Machine-learning estimates, not calculations

P6/mmm YB₂(112̄0) on a Fm3̄m Au(111) substrate by surrogate r2SCAN+rVV10 -> ideal work of separation (W_sep) 2.94 J/m^2
Cmcm CrB(111) on a P4̄m2 AlInAs₂(112) [zincblende (110)] substrate by surrogate r2SCAN+rVV10 (remark: this method failed a lab check: work of separation) -> ideal work of separation (W_sep) 1.67 J/m^2
P6̄m2 NbN(101̄2) on a R3̄m B₆As(101̄1) substrate by surrogate r2SCAN+rVV10 (remark: this method failed a lab check: work of separation) -> ideal work of separation (W_sep) 3.21 J/m^2
P4₂/mnm V₈N(100) on a Cmcm ScGe₂(021) substrate by surrogate r2SCAN+rVV10 -> ideal work of separation (W_sep) 3.8 J/m^2